CuPtO₃ (copper platinum oxide) (space group Pnma, orthorhombic); ML-r2SCAN; estimated bandgap energy 0.48 eV
K2NiF6 (space group Fm-3m); ML-r2SCAN+U (remark: without LO-TO splitting); ω_max(Γ) 649 cm^-1
BaSrTi₂O₆(100) [perovskite (110)] deposited on CaF₂(111); ML-r2SCAN+rVV10 with HSE06 band edges; valence band offset Ev(BaSrTi₂O₆) − Ev(CaF₂) 2.97 eV
Al₂O₃ with a crystalline Ir₃Y metal gate, with 7 interfacial O atoms per nm²; ML-r2SCAN (remark: a learned potential made the glass); unrelaxed W_sep 2.85 J/m²
BaNb2O6 (space group Pbam), Ti on Nb's site, in the growth that favours it most; ML-r2SCAN with HSE06 band edges (remark: further charges may be stable); formation energy ΔEf with the Fermi level at the center of the bandgap -0.02 eV
rhombohedral InSe(0001) deposited on Y₃TaO₇(110); ML-r2SCAN+rVV10 with HSE06 band edges; valence band offset Ev(InSe) − Ev(Y₃TaO₇) 1.56 eV
film of In(101) on β-gallia-structured Ga₂O₃(010); ML-r2SCAN+rVV10 with HSE06 band edges; φBn 0.99 eV
Sr₁₅Ge₄Bi₃O₂ (space group Fmm2, orthorhombic); ML-r2SCAN; B0 35.1 GPa
Hf₃Sc₂MnCo₂Ru₃ (space group C2/m, monoclinic); ML-r2SCAN; plasma frequency 3.18 eV
amorphous Sn90Al10 oxide; ML-r2SCAN with HSE06's shift (remark: a learned potential made the glass; this method failed a lab check); estimated Tauc gap 2.30 eV
Sr₂FeTaO₆ (strontium iron tantalum oxide) (space group P2₁/c, monoclinic), O vacancy diffusion, ion charge: -2, path: the easiest; ML-HSE06 on a learned potential's paths; Em 0.79 eV
Tl₂MnF₆ (thallium manganese fluoride) (space group Fm3̄m, cubic); ML-r2SCAN+U and HSE06; high-frequency dielectric constant ε∞ 2.93
In₄Sb₂S₉ (space group P3̄c1, trigonal); ML-r2SCAN (remark: without LO-TO splitting); ω_max(Γ) 313 cm^-1
C10H12CuN4S4 (space group P21/c); ML-r2SCAN+rVV10; B0 13.7 GPa
SrAsHO₂ (space group P4/mmm, tetragonal); ML-r2SCAN (remark: without LO-TO splitting); ω_max(Γ) 2418 cm^-1
BaTe₃S₆ (space group Cmc2₁, orthorhombic); ML-r2SCAN+rVV10; modulus of rigidity 10.5 GPa
non-crystalline 62SiO₂-17Al₂O₃-21.1ZrO₂ (mol%); ML-r2SCAN with HSE06's shift (remark: a learned potential made the glass; this method failed a lab check); estimated Tauc gap 5.76 eV
Au₂Ga deposited on SiGe(001); ML-r2SCAN with HSE06 band edges (remark: this method failed a lab check); φBn 0.84 eV
PdSe₂(001) deposited on CdGeAs₂(101); ML-r2SCAN+rVV10 with HSE06 band edges; valence band offset Ev(PdSe₂) − Ev(CdGeAs₂) -0.04 eV
BaCdO₂ (barium cadmium oxide) (space group Pnma, orthorhombic), one barium and one cadmium atom with their lattice sites swapped, charge: 0; ML-r2SCAN; formation energy of a pair of neighbouring anti-site defects 1.70 eV
Cs₂PbNb₂O₇ (cesium lead niobium oxide) (space group Imm2, orthorhombic); ML-HSE06; estimated bandgap energy 3.87 eV
GaP(110) covered by Nd₂O₂Se(011̄1); ML-r2SCAN+rVV10 (remark: this method failed a lab check); work of separation W_sep 0.63 J/m²
Mg₁₁Cu₄Bi₂O₁₅ (magnesium copper bismuth oxide) (space group C2/m, monoclinic); ML-r2SCAN; isotope-pure κph at T = 300 K, averaged over directions (BTE, r2SCAN) 7.3 W/(m·K)
HfO₂ with a crystalline VWN₂ metal gate; ML-r2SCAN (remark: a learned potential made the glass; this method failed a lab check); effective metal work function 3.91 eV